README: all listed values are machine-learned estimates of what the stated method would give and should not be cited as calculations or measurements. Some random noise has been added.

The ML-predicted DFT-HSE06 E_b (positive means attraction) for neutral pair from neutral constituents for V_O-La_Y in cubic Y2O3 (Ia-3, no. 206) is 0.20 eV.
Estimated complex binding energy (neutral pair from neutral constituents, positive if bound) for a rhenium-for-cerium substitution neighboring a gold-for-cerium substitution in ceria (CeO2) (No. 225) (ML-predicted DFT-HSE06): 0.7 eV.
Based on ML-predicted DFT-HSE06, the binding energy E_b (neutral defects, energy released on pairing) for the Cu(Si)–O(i) complex in zircon (ZrSiO4) is estimated at about 1.20 eV.
With exchange and correlation described by ML-predicted DFT-HSE06, the association energy for neutral defects (positive if bound) for an interstitial Nb atom paired with an interstitial Nb atom (Nb_i–Nb_i) in ferroelectric orthorhombic hafnium dioxide is 1.2 eV.
When arsenic incorporated on the carbon sublattice adjacent to a zinc interstitial defect in 3C-silicon carbide (F4̄3m, no. 216) is treated with ML-predicted DFT-HSE06, the binding energy (positive if they attract) (between neutral defects) is 0.2 eV.
Note that the ML-predicted DFT-HSE06 binding energy of the complex (neutral defects, energy cost of separating the pair) for the complex formed by a fluorine substitutional on nitrogen and a silicon substitutional on boron in hexagonal BN is 3.7 eV.
If ML-predicted DFT-HSE06 is used for the W interstitial complexed with Ca substituting for Zr in monoclinic ordered Hf0.5Zr0.5O2 (Pc, ordered mixed crystal), the resulting association energy (neutral pair from neutral constituents, positive means attraction) is 5.9 eV.
Our ML-predicted DFT-HSE06 estimate of the complex binding energy (positive = bound) for neutral pair from neutral constituents for the chromium–silver complex (Cr_i–Ag_In) in cubic indium oxide is 4.3 eV.
Q: What is the ML-predicted DFT-HSE06 complex binding energy (neutral defects, energy cost of separating the pair) for a pair made of zirconium in an interstitial position and a nickel-on-indium substitution in zinc-blende indium monophosphide? A: 1.79 eV.
Method: ML-predicted DFT-HSE06; property: E_b (positive = bound) for neutral pair from neutral constituents; structure: a Mo interstitial defect next to F replacing O in alpha-Al2O3; value: about 0.1 eV.
System: a Nb interstitial defect paired with an O vacancy in α-SnO (P4/nmm, no. 129); functional: ML-predicted DFT-HSE06; binding energy (positive if they attract) (between neutral defects): about 0.32 eV.
When the Au-C pair (Auᵢ–C_P) in 3C-GaP is treated with ML-predicted DFT-HSE06, the pairing energy (neutral defects, isolated defects minus complex) is 0.9 eV.
Within ML-predicted DFT-HSE06, the binding energy (positive if they attract) (between neutral defects) for the vacancy–zirconium complex (V_In–Zr_Ga) in CuAu-I ordered InGaAs2 (compositionally ordered alloy) comes to about 0.9 eV.
Result for Sb on B's site next to interstitial Cr in h-BN (P63/mmc), ML-predicted DFT-HSE06 level, E_bind (isolated defects minus complex) for neutral pair from neutral constituents: 1.77 eV.
Modelling the C(N)–Fe(Ga) complex in gallium nitride with ML-predicted DFT-HSE06, one finds that the association energy (neutral pair from neutral constituents, > 0 is attractive) is 2.07 eV.
The short answer is that the ML-predicted DFT-HSE06 binding energy (positive if they attract) (between neutral defects) for C on O's site next to interstitial Cu in wurtzite BeO (P63mc) is 6.3 eV.
